A fitted model's guesses for known or invented materials.

When the a-Ti0.9Al0.1O1.95/ML MoS2 heterojunction is calculated with ML-r2SCAN with hybrid band edges (remark: a learned potential made the glass; this method failed a lab check), the barrier height for electrons going from MoS2 to Ti0.9Al0.1O1.95 is 0.49 eV. When amorphous Ga0.6Er0.4O1.09N0.27 on Si is calculated with ML-r2SCAN with hybrid band edges (remark: a learned potential made the glass; this method failed a lab check; 4f levels left out), the barrier height for electrons going from Si to Ga0.6Er0.4O1.09N0.27 is 0.41 eV. When the a-Nb0.9Ho0.1O2.4/4H-SiC heterojunction is calculated with ML-r2SCAN with hybrid band edges (remark: a learned potential made the glass; this method failed a lab check; 4f levels left out), the barrier height for electrons going from 4H-SiC to Nb0.9Ho0.1O2.4 is -0.21 eV. We ran ML-r2SCAN with hybrid band edges on the a-Al0.9Ge0.1O1.33N0.15/GaN heterojunction (remark: a learned potential made the glass; this method failed a lab check) and found that its barrier height for electrons going from GaN to Al0.9Ge0.1O1.33N0.15 is 2.14 eV. We ran ML-r2SCAN with hybrid band edges on the a-Ti0.8Hf0.2O2/GaN heterojunction (remark: a learned potential made the glass; this method failed a lab check) and found that its barrier height for electrons going from GaN to Ti0.8Hf0.2O2 is 0.73 eV. We ran ML-r2SCAN with hybrid band edges on the a-Hf0.9Sm0.1O1.95/GaN heterojunction (remark: a learned potential made the glass; this method failed a lab check; 4f levels left out) and found that its barrier height for electrons going from GaN to Hf0.9Sm0.1O1.95 is 1.84 eV. When the a-HfO2/SiGe3 heterojunction is calculated with ML-r2SCAN with hybrid band edges (remark: a learned potential made the glass; this method failed a lab check), the barrier height for electrons going from SiGe3 to HfO2 is 2.35 eV. When amorphous Sc0.8Pr0.2O1.5 on Ge is calculated with ML-r2SCAN with hybrid band edges (remark: a learned potential made the glass; this method failed a lab check; 4f levels left out), the barrier height for electrons going from Ge to Sc0.8Pr0.2O1.5 is 2.70 eV. We ran ML-r2SCAN with hybrid band edges on the a-Si0.9Ba0.1O1.9/SiGe heterojunction (remark: a learned potential made the glass; this method failed a lab check) and found that its barrier height for electrons going from SiGe to Si0.9Ba0.1O1.9 is 3.13 eV. We ran ML-r2SCAN with hybrid band edges on the a-La0.7Ga0.3O1.5/InAlAs2 heterojunction (remark: a learned potential made the glass; this method failed a lab check) and found that its barrier height for electrons going from InAlAs2 to La0.7Ga0.3O1.5 is 1.62 eV. When the a-Si2Nb2O9/Ge7Sn heterojunction is calculated with ML-r2SCAN with hybrid band edges (remark: a learned potential made the glass; this method failed a lab check), the barrier height for electrons going from Ge7Sn to Si2Nb2O9 is 1.93 eV. When the a-Al0.9Zr0.1O1.55/ML WS2 heterojunction is calculated with ML-r2SCAN with hybrid band edges (remark: a learned potential made the glass; this method failed a lab check), the barrier height for electrons going from WS2 to Al0.9Zr0.1O1.55 is 1.94 eV. When the a-Ta0.8Zr0.2O2.4/ML MoS2 heterojunction is calculated with ML-r2SCAN with hybrid band edges (remark: a learned potential made the glass; this method failed a lab check), the barrier height for electrons going from MoS2 to Ta0.8Zr0.2O2.4 is 1.21 eV. When the a-Sc0.7Si0.3ON0.43/4H-SiC heterojunction is calculated with ML-r2SCAN with hybrid band edges (remark: a learned potential made the glass; this method failed a lab check), the barrier height for electrons going from 4H-SiC to Sc0.7Si0.3O1N0.43 is 0.85 eV. When the a-Nd0.6Ti0.4O1.7/InGaAs2 heterojunction is calculated with ML-r2SCAN with hybrid band edges (remark: a learned potential made the glass; this method failed a lab check; 4f levels left out), the barrier height for electrons going from InGaAs2 to Nd0.6Ti0.4O1.7 is 2.47 eV. We ran ML-r2SCAN with hybrid band edges on the a-Si0.9Sc0.1O1.42N0.35/4H-SiC heterojunction (remark: a learned potential made the glass; this method failed a lab check) and found that its barrier height for electrons going from 4H-SiC to Si0.9Sc0.1O1.42N0.35 is 2.57 eV. We ran ML-r2SCAN with hybrid band edges on the a-Al2Sr2O5/Ge7Sn heterojunction (remark: a learned potential made the glass; this method failed a lab check) and found that its barrier height for electrons going from Ge7Sn to Al2Sr2O5 is 2.97 eV. We ran ML-r2SCAN with hybrid band edges on the a-Lu0.6Al0.4O0.91N0.39/GaN heterojunction (remark: a learned potential made the glass; this method failed a lab check) and found that its barrier height for electrons going from GaN to Lu0.6Al0.4O0.91N0.39 is 1.26 eV. When the a-Al0.5Zr0.5O1.5N0.17/4H-SiC heterojunction is calculated with ML-r2SCAN with hybrid band edges (remark: a learned potential made the glass; this method failed a lab check), the barrier height for electrons going from 4H-SiC to Al0.5Zr0.5O1.5N0.17 is 0.52 eV. We ran ML-r2SCAN with hybrid band edges on amorphous Nd0.9In0.1O1.5 on 4H-SiC (remark: a learned potential made the glass; this method failed a lab check; 4f levels left out) and found that its barrier height for electrons going from 4H-SiC to Nd0.9In0.1O1.5 is -0.53 eV. We ran ML-r2SCAN with hybrid band edges on amorphous Sr0.6Y0.4O1.2 on 4H-SiC (remark: a learned potential made the glass; this method failed a lab check) and found that its barrier height for electrons going from 4H-SiC to Sr0.6Y0.4O1.2 is -0.46 eV. When the a-Ga0.9Ta0.1O1.6/SiGe heterojunction is calculated with ML-r2SCAN with hybrid band edges (remark: a learned potential made the glass; this method failed a lab check), the barrier height for electrons going from SiGe to Ga0.9Ta0.1O1.6 is 0.04 eV. We ran ML-r2SCAN with hybrid band edges on the a-HfO1.22N0.52/GaAs heterojunction (remark: a learned potential made the glass; this method failed a lab check) and found that its barrier height for electrons going from GaAs to Hf1O1.22N0.52 is 1.41 eV. When amorphous Dy0.7Ti0.3O1.41N0.16 on monolayer MoS2 is calculated with ML-r2SCAN with hybrid band edges (remark: a learned potential made the glass; this method failed a lab check; 4f levels left out), the barrier height for electrons going from MoS2 to Dy0.7Ti0.3O1.41N0.16 is 2.71 eV.